Estimated by a model fitted to DFT

crystal & functional & remark & work of separation [J/m²] \\
\hline
P6/mmm HfB2(10-11) on Pnma PtSi(100) & ML-r2SCAN+rVV10 & - & 3.21 \\
Zr$_3$Te(110) on an Ag$_5$SbS$_4$(010) substrate & ML-r2SCAN+rVV10 & this method failed a lab check: work of separation & 3.77 \\
Ho(10-10) on a cubic TaN(100) substrate & ML-r2SCAN+rVV10 & - & 2.78 \\
ScB$_{12}$(110) on a Ti(10-11) substrate & ML-r2SCAN+rVV10 & - & 5.67 \\
TiB(210) on a BeO$_2$H$_2$(001) substrate & ML-r2SCAN+rVV10 & this method failed a lab check: work of separation & 1.46 \\
Zr$_2$Ni(110) on a NiTiO$_3$(0001) substrate & ML-r2SCAN+rVV10 & this method failed a lab check: work of separation & 3.82 \\
YB$_2$(10-11) on a ScS(100) substrate & ML-r2SCAN+rVV10 & - & 1.39 \\
Ta(100) on a MgWO$_4$(110) substrate & ML-r2SCAN+rVV10 & this method failed a lab check: work of separation & 1.99 \\